Predictions of a model fitted to DFT (not simulated directly)

P-3m1 CaCd2P2(0001) on Pnma GdScO3(100) | ML-r2SCAN+rVV10 with HSE06 band edges (remark: 4f levels left out) | valence offset (film less substrate) 2.95 eV
cubic CuBr (110)/rhombohedral GaSe (0001) interface | ML-r2SCAN+rVV10 with HSE06 band edges | valence offset (film less substrate) -0.16 eV
Cm AlGa3N4(010) [wurtzite (11-20)] on I41/amd TiO2(112) | ML-r2SCAN+rVV10 with HSE06 band edges | valence offset (film less substrate) 1.30 eV
Fd-3m Ca2Ta2O7(100) on P63/mmc SnSe2(0001) | ML-r2SCAN+rVV10 with HSE06 band edges | valence offset (film less substrate) 0.12 eV
trigonal BaMg2P2 (10-11)/TiO2 (101) (P4_2/mnm) interface | ML-r2SCAN+rVV10 with HSE06 band edges | valence offset (film less substrate) 2.43 eV
SiO2 (101) (P4_12_12)/tetragonal BaO2 (001) interface | ML-r2SCAN+rVV10 with HSE06 band edges | valence offset (film less substrate) -2.64 eV
tetragonal AlGaAs2 (100) [zincblende (110)]/trigonal MgAl2C2 (0001) interface | ML-r2SCAN+rVV10 with HSE06 band edges | valence offset (film less substrate) -0.09 eV
P63/mmc InSe(0001) on Ia-3 Lu2O3(110) | ML-r2SCAN+rVV10 with HSE06 band edges | valence offset (film less substrate) 0.46 eV
orthorhombic K2S3 (010)/tetragonal CuInS2 (101) interface | ML-r2SCAN+rVV10 with HSE06 band edges | valence offset (film less substrate) -0.38 eV
scheelite-type HfGeO4 (103)/cubic RbCaF3 (100) interface | ML-r2SCAN+rVV10 with HSE06 band edges | valence offset (film less substrate) 2.10 eV
tetragonal BiOBr (001)/MgIn2O4 (100) (Fd-3m) interface | ML-r2SCAN+rVV10 with HSE06 band edges | valence offset (film less substrate) -0.05 eV
cubic GaSb (110)/trigonal CaMg2As2 (0001) interface | ML-r2SCAN+rVV10 with HSE06 band edges | valence offset (film less substrate) 0.35 eV
rhombohedral MoS2 (0001)/rhombohedral SrZrN2 (10-14) interface, lattice match 2 | ML-r2SCAN+rVV10 with HSE06 band edges | valence offset (film less substrate) -0.72 eV
cubic GaP (110)/rhombohedral NaLuS2 (10-14) interface | ML-r2SCAN+rVV10 with HSE06 band edges | valence offset (film less substrate) 1.16 eV
rhombohedral BaTiO3 (11-20)/rhombohedral Ga2O3 (01-12) interface | ML-r2SCAN+rVV10 with HSE06 band edges | valence offset (film less substrate) 0.19 eV
rock-salt LiF (100)/monoclinic Bi2O3 (10-1) interface | ML-r2SCAN+rVV10 with HSE06 band edges | valence offset (film less substrate) -3.60 eV